Calculated results with some random noise added

4H-SiC (P6_3mc, no. 186), (O_C + V_C) complex by approximate HSE06 hybrid DFT => association energy for O_C^{0} + V_C^{0} → (O_C–V_C)^{0} (isolated defects minus complex) 2.72 eV
baddeleyite-type HfO2, (Lu_Hf + N_O) complex by approximate HSE06 hybrid DFT (remark: the host may rearrange around Lu_Hf–N_O(+4); N_O(+5) may not be converged) => association energy for Lu_Hf^{1-} + N_O^{5+} → (Lu_Hf–N_O)^{4+} (isolated defects minus complex) 1.42 eV
wurtzite AlN (P6_3mc, no. 186), (Be_Al + Y_Al) complex by approximate HSE06 hybrid DFT => association energy for neutral defects (isolated defects minus complex) -0.23 eV